formula	space group	system	method	remark	result
Rb2IrTe3O12	P-1	-	ML-hybrid DFT (HSE06)	-	estimated E_gap 1.59 eV
Ge in hcp Co at 450 K	-	-	ML-DFT (r2SCAN)	-	free energy of solute segregation to grain boundaries -0.30 eV
CaRh3Sn2 (0001) surface	P6mm	-	ML-DFT (r2SCAN)	-	electron work function 3.95 eV
film of HfW2 on CdZnTe2(001)	-	-	ML-r2SCAN with HSE06 band edges	this method failed a lab check	electron barrier height 0.78 eV
SiS	R3m	-	ML-HSE06 with spin-orbit coupling where it matters, over all directions	-	electron effective mass m* 0.28 mₑ
Al(100)/SnS monolayer junction	-	-	ML-r2SCAN+rVV10	-	ideal work of separation (unrelaxed) 0.50 J m-2
I4/mmm Cs2HgO2(001)/Fm-3m HfO2(110) heterostructure	-	-	ML-r2SCAN+rVV10 with HSE06 band edges	-	barrier height for holes going from Cs2HgO2 to HfO2 0.85 eV
amorphous Ga84Zr11In5 oxide	-	-	ML-DFT (r2SCAN)	a learned potential made the glass	static dielectric constant ε0 12.6
Mg	P63/mmc	dilute Zn solute	ML-DFT (r2SCAN)	-	solution energy referenced to the solute's elemental chemical potential 0.02 eV
GeSiAs2	Pnma	-	ML-hybrid DFT (HSE06)	-	estimated E_gap 1.19 eV
amorphous Ge50Ti30La20 oxide	-	-	ML-r2SCAN+rVV10	a learned potential made the glass	E_form -2.62 eV per atom
HfZr3O	R3	(01-12) surface	ML-RPBE	-	adsorption energy of atomic nitrogen at the GGA-RPBE level -2.83 eV